Estimated by a model fitted to DFT

ML-HSE06 predicts that Na on the Hf site next to P replacing a Hf atom in monoclinic HfO2 [P21/c] has a binding energy of the complex formed via Na_Hf(+1) + P_Hf(+1) → Na_Hf–P_Hf(+2) of 0.93 eV.